# Output of a DFT surrogate for possibly hypothetical materials (not calculations)

Crystal  Method  Electron Schottky barrier [eV]
Fe (110) on orthorhombic perovskite-structured YAlO₃ (100)  ML-r²SCAN+rVV10 with HSE06 band edges  3.04
Zn (0001) on Mg-ended cubic perovskite-structured KMgF₃ (001)  ML-r²SCAN+rVV10 with HSE06 band edges  4.55
Ga(010) on ZnWO4(010) (wolframite structure)  ML-r²SCAN+rVV10 with HSE06 band edges  0.47
Pt₃Sn (111) on orthorhombic perovskite-structured LaScO₃ (100)  ML-r²SCAN+rVV10 with HSE06 band edges  3.02
Na (110) on La-ended X1 oxyorthosilicate-structured La₂SiO₅ (010)  ML-r²SCAN+rVV10 with HSE06 band edges  1.28
V (110) on BaO-ended cubic perovskite-structured BaZrO₃ (001)  ML-r²SCAN+rVV10 with HSE06 band edges  0.52
Sb (0001) on delafossite-structured CuAlO₂ (011̄2)  ML-r²SCAN+rVV10 with HSE06 band edges  1.86
Zn (0001) on rock salt-structured BaO (001)  ML-r²SCAN+rVV10 with HSE06 band edges  1.25